Machine-learning estimates, not calculations

wurtzite ZnO, substitutional phosphorus on the zinc sublattice next to substitutional strontium on the zinc sublattice
functional: ML-HSE06
binding energy for E_F pinned at mid-gap: 0.27 eV